Machine-learning estimates, not calculations

formula	method	remark	work per unit area to separate the interface into two free surfaces [J/m2]
R-3m Bi2Te3(0001)/R-3m Sb2Te2Se(0001) interface	ML-predicted r²SCAN+rVV10	-	0.3
F-43m NiMnSb(100)/I4/mcm TiSb2(110) interface	ML-predicted r²SCAN+rVV10	-	2.5
Cmc21 Bi2SiO5(110)/Fm-3m LiBr(100) interface	ML-predicted r²SCAN+rVV10	-	0.3
P63/mmc Zn(0001) on R-3 La4Ti3O12(0001)	ML-predicted r²SCAN+rVV10	this method failed a lab check: work of separation	0.7
P42/mnm IrO2(110)/P4/nmm NaMgAs(001) interface	ML-predicted r²SCAN+rVV10	this method failed a lab check: work of separation	1.1
Pnma FeB(001)/Pm-3m HoTl(111) interface	ML-predicted r²SCAN+rVV10	-	2.7
I4/mcm Ta5Ge3(110)/R-3 MgPdF6(01-12) interface	ML-predicted r²SCAN+rVV10	this method failed a lab check: work of separation	4.8
Pmmn TaNi3(100)/Pmmn Cu3Ge(100) interface	ML-predicted r²SCAN+rVV10	-	4
Pnma Ni3B(001) on R-3m NaRhO2(0001)	ML-predicted r²SCAN+rVV10	this method failed a lab check: work of separation	1.3
Im-3m Cr(100) on P-421c Pd4Se(001)	ML-predicted r²SCAN+rVV10	-	4
Fd-3m PrMg2(111) on Fm-3m NbN(100)	ML-predicted r²SCAN+rVV10	-	2.1
R-3m PtCoO2(01-12)/F-43m ZrCoBi(110) interface	ML-predicted r²SCAN+rVV10	this method failed a lab check: work of separation	2.9
Cmcm ZrSi(001) on Cmcm Al2TiO5(010)	ML-predicted r²SCAN+rVV10	this method failed a lab check: work of separation	1.6
Fm-3m Ca(100)/P63/mmc Pt2Si3(10-10) interface	ML-predicted r²SCAN+rVV10	-	2.6
P6/mmm ThNi2(10-10) on Pmn21 Cu2ZnSiS4(010)	ML-predicted r²SCAN+rVV10	this method failed a lab check: work of separation	1.6
I4/mcm Zr2Si(001)/Fd-3m ScNi2(100) interface	ML-predicted r²SCAN+rVV10	-	4